Learned estimates of DFT results for possibly hypothetical materials:

## amorphous ZrO2-Y2O3-HfO2 (22.5 mol% HfO2 and 12.4 mol% Y2O3, balance ZrO2)
ML-r²SCAN results
remark: a learned potential made the glass
static dielectric constant: 22.1

## amorphous Ta69Si24K7 oxide
ML-r²SCAN results
remark: a learned potential made the glass
static dielectric constant: 12.9

## amorphous In2O3-SrO (38.9 mol% In2O3, balance SrO)
ML-r²SCAN results
remark: a learned potential made the glass
static dielectric constant: 14.3

## amorphous Sn0.82Ga0.13Ge0.05O1.935
ML-r²SCAN results
remark: a learned potential made the glass
static dielectric constant: 14.2